Learned estimates of DFT results (not calculations)

Compound, Space group, System, Method, Formation energy [eV]
Ag2SnGeS4, Ama2, "neutral S vacancy, S-rich", ML-r2SCAN, 1.45
Rb4NaCuO3, #71, "V(Rb)^{0}, at the Rb-rich extreme", ML-r²SCAN+U, 1.52